Estimates, from a fitted model

For each compound: ML-estimated electron work function [electron volts]; ML-estimated tensile modulus [GPa]; ML-estimated formation enthalpy [eV/at.]; ML-estimated thermal conductivity [W/(m K)]; ML-estimated volume per atom [Å³/atom]
YInHg2: 4.18 59 -0.52 23.9 23
CsFe2As1.96P0.04: 1.42 65 -0.39 2.47 23
WCoS3: 5.22 110 -0.68 6.6 16.6
SiIn: 4.23 74 0.08 14.9 23
TlH6F2SeCl3: 4.90 11 -0.9 0.60 17.2
ZrH6CI3N: 4.74 19 -0.56 1.43 18.7
BaSb1.55Se0.45: 3.49 49 -1.1 0.79 35
Pr0.34Ca0.66B6: 2.70 290 -0.43 29.8 9.8
Al2PbWO6: 4.34 190 -2.6 4.54 11.7
GdSeBr: 4.51 41 -2.1 1.44 30
V8SiGe4Se22: 5.23 63 -0.69 1.44 22
Ni3Se0.5Te1.5: 4.64 100 -0.26 14.2 16.6
ZrS0.2Se1.8: 5.31 59 -1.5 3.99 25
CoP4Ir6: 5.15 250 -0.49 17.0 13.6
Nb2GeS4: 4.69 110 -1.1 4.96 19.4
CuBaS2: 4.26 62 -1.3 1.09 23
Cr7Se10: 5.17 90 -0.70 2.59 19.4
Sr3AsBr3: 3.58 50 -2.1 1.71 34
TmNb6Te12: 4.74 90 -0.67 1.25 26
LaZn6: 4.08 110 -0.29 24.7 17.8
Ba4PI3Br2: 3.44 29 -2.0 0.51 41
Ti0.71Pb0.29C: 4.22 180 -0.42 20.4 13.0
Ce2C: 1.88 62 -0.36 7.7 24
SmCoIn4.9Sb0.1 [P4/mmm]: 4.06 100 -0.34 42.1 22